Approximate values from a learned model for real and hypothetical materials

| formula | method | remark | density [g/cm^3] |
|---|---|---|---|
| Zn0.44Si0.35Y0.21O1.455 glass | ML-r²SCAN+rVV10 | a learned potential made the glass | 4.28 |
| Ag0.19Si0.03Sb0.11Te0.67 glass | ML-r²SCAN+rVV10 | a learned potential made the glass | 6.38 |
| Si0.5Zr0.31Hf0.19O2 glass | ML-r²SCAN+rVV10 | a learned potential made the glass | 4.44 |
| glassy Co0.68Cr0.22Zr0.1 | ML-r2SCAN | a learned potential made the glass | 8.04 |
| As0.35Te0.25S0.4 glass | ML-r²SCAN+rVV10 | a learned potential made the glass | 4.07 |
| amorphous Cu71Ga19In10 oxide | ML-r²SCAN+rVV10 | a learned potential made the glass | 5.71 |
| B0.44K0.29P0.27O1.48 glass | ML-r²SCAN+rVV10 | a learned potential made the glass | 2.31 |
| Ga0.24Ge0.15Se0.61 glass | ML-r²SCAN+rVV10 | a learned potential made the glass | 4.59 |
| amorphous Te40Ta23Bi21Zr16 oxide | ML-r²SCAN+rVV10 | a learned potential made the glass | 6.57 |
| Ge0.03Te0.33Se0.64 glass | ML-r²SCAN+rVV10 | a learned potential made the glass | 4.84 |
| amorphous Co56La44 oxide | ML-r²SCAN+rVV10 | a learned potential made the glass | 6.07 |
| amorphous Mg53Li41Al6 oxide | ML-r²SCAN+rVV10 | a learned potential made the glass | 2.67 |
| glassy Hf0.63Si0.37 | ML-r2SCAN | a learned potential made the glass | 11.17 |
| amorphous Ir66B26Ge8 oxide | ML-r²SCAN+rVV10 | a learned potential made the glass | 6.82 |
| Ti0.13Sb0.47P0.26Se0.14 glass | ML-r²SCAN+rVV10 | a learned potential made the glass | 5.17 |
| amorphous Pb6Se45Zn49 | ML-r²SCAN+rVV10 | a learned potential made the glass | 5.41 |